Output of a DFT surrogate for known or invented materials (not first-principles results):

ML-r2SCAN shifted to the HSE06 gap gives Rb3BiO3 (space group I-43m) an index of refraction at 589 nm of 1.86.
ML-r2SCAN+rVV10 shifted to the HSE06 gap gives Al$_{3}$Ba$_{3}$Sb$_{5}$ (space group R$\bar{3}$c, rhombohedral) an index of refraction at 589 nm of 4.11.